interface between Ni2Ge and GaN(000-1) / ML-DFT (r2SCAN) / areal energy density of the interface 1.76 J/m^2
interface between Y3Au2 and GaN(10-10) / ML-DFT (r2SCAN) / areal energy density of the interface -0.71 J/m^2
interface between VPd2 and ZnSe(001) / ML-DFT (r2SCAN) / areal energy density of the interface 0.83 J/m^2
interface between Mn2Ga5 and CdS(0001) / ML-DFT (r2SCAN) / areal energy density of the interface 0.91 J/m^2